Surrogate-model predictions

{"formula": "TiAlN2(001) [rock salt (100)] with a Pt(100) overlayer", "xc": "ML-estimated r²SCAN+rVV10", "W_sep [J/m2]": 3.9}
{"formula": "AgScO2(0001) with a TiC(100) overlayer", "xc": "ML-estimated r²SCAN+rVV10", "remark": "this method failed a lab check: work of separation", "W_sep [J/m2]": 1.9}
{"formula": "interface between Rh(111) and BeAl2O4(101) (olivine structure)", "xc": "ML-estimated r²SCAN+rVV10", "remark": "this method failed a lab check: a work of adhesion's change between two substrates", "W_sep [J/m2]": 1.4}
{"formula": "InS(100) with a KF(100) overlayer", "xc": "ML-estimated r²SCAN+rVV10", "W_sep [J/m2]": 0.2}